Machine-learning estimates, not calculations

Substitutional Ta on the Hf sublattice next to a Ni atom at an interstitial site in monoclinic HfO2 was studied in ML-HSE06, where its charge-conserving binding energy for Ta_Hf(+1) + Ni_i(+2) → Ta_Hf–Ni_i(+3) equals -0.38 eV. S substituting for O beside substitutional Mg on the In sublattice in bixbyite In2O3 was studied in surrogate HSE06, where its binding energy for E_F pinned at the host's own trapped hole's level equals 2.5 eV. The Li_Ge substitutional defect immediately neighbouring substitutional Be on the Ge site in quartz-type GeO2 was studied in estimated HSE06, where its defect-pair binding energy for Be_Ge(0) + Li_Ge(0) → Be_Ge–Li_Ge(0) equals 2.33 eV. Within estimated HSE06, the first-neighbour pair formed by an extra Cu atom between lattice sites and a vacant Si site in α-quartz SiO2 (remark: shallow levels aren't counted) is found to have a -1/-2 ionization level above the VBM of 5.02 eV. F(i) with charge -1 in zinc-blende CdTe was studied in surrogate r2SCAN, where its hopping barrier for long-range diffusion equals 0.92 eV. A nearest-neighbor pair of Re substituting for Hf and O at a Hf site in HfZrO4 (Pc) (an ordered alloy) was studied in ML-estimated HSE06, where its pair binding energy for a Fermi level at the host's own trapped hole's level equals -0.31 eV. The nearest-neighbour pair of the Y_Si substitutional defect and one Ca atom in place of a host Si atom in ZrSiO4 (I41/amd) was studied in ML-estimated HSE06, where its complex binding energy, Ca_Si(+1) + Y_Si(0) → Ca_Si–Y_Si(+1) equals 0.82 eV. Interstitial F paired with a K atom at an interstitial site in diamond-cubic Ge (Fd-3m) was studied in ML-HSE06, where its binding energy (positive if they attract) (between neutral defects) equals 1.33 eV.